We used a machine-learned model to estimate what the named method would give for every value below; these are not calculations or measurements. Some random noise has been added.

We report the estimated HSE06 binding energy (energy released on pairing) for neutral pair from neutral constituents for a Cᵢ-Nbᵢ pair in rhombohedral LaAlO₃ as 4.40 eV.
For a system consisting of Sr on Be's site next to interstitial Nb in wurtzite BeO (P63mc), the estimated HSE06 association energy (neutral pair from neutral constituents, energy cost of separating the pair) is about 1.1 eV.
The estimated HSE06 functional places the E_bind (neutral defects, positive means attraction) for an O vacancy neighboring Br replacing O in tetragonal O3SrTi (I4/mcm) at 0.5 eV.
Estimated relaxed work of adhesion for Al3Sc(111) in contact with Ti-terminated TiB2(0001) across an interface containing 3.9 atoms/nm² of Si (remark: not checked against measurements) (estimated r2SCAN): 3.1 J/m^2.
